According to ML-r2SCAN+U, Li32Mn7O32Ta (P1, triclinic) has a Young's modulus of elasticity of 156 GPa.
At the ML-r2SCAN+rVV10 level, Ba8SbZn5 (I-4, tetragonal) shows a Young's modulus of elasticity of 25.8 GPa.
According to ML-r2SCAN, Al3Fe2LaLi2Mg4S12 (I-4, tetragonal) has a Young's modulus of elasticity of 66 GPa.
According to ML-r2SCAN+D4, LiRhS2 (P21/m, monoclinic) has a Young's modulus of elasticity of 95 GPa.
At the ML-r2SCAN+rVV10 level, Ni2GeTe5 (F-43m) shows a Young's modulus of elasticity of 48.5 GPa.
According to ML-r2SCAN, Hf2Se3 (C2/m, monoclinic) has a Young's modulus of elasticity of 113 GPa.
According to ML-r2SCAN, Al7Zn2 (P-62m) has a Young's modulus of elasticity of 82 GPa.
According to ML-r2SCAN+rVV10, Sr8Ca4Tl3InSe4 (P4/mmm) has a Young's modulus of elasticity of 59 GPa.
At the ML-r2SCAN+rVV10 level, GaSr2Te (P4/mmm, tetragonal) shows a Young's modulus of elasticity of 54 GPa.
According to ML-r2SCAN, Hg5MgS8Zn2 (P-42m, tetragonal) has a Young's modulus of elasticity of 50 GPa.
At the ML-r2SCAN level, BCo2Mn (Cmcm, orthorhombic) shows a Young's modulus of elasticity of 310 GPa.
According to ML-r2SCAN, InOTiZr2 (P4/mmm, tetragonal) has a Young's modulus of elasticity of 137 GPa.
According to ML-r2SCAN, Pt4TaTi (C2/m, monoclinic) has a Young's modulus of elasticity of 234 GPa.
At the ML-r2SCAN+U level, Ge2Mg3NiO8 (R-3m, rhombohedral) shows a Young's modulus of elasticity of 238 GPa.
According to ML-r2SCAN, MnPtS6Y (Pca21, orthorhombic) has a Young's modulus of elasticity of 73 GPa.
According to ML-r2SCAN, BiCr5Ti4 (C2/m, monoclinic) has a Young's modulus of elasticity of 145 GPa.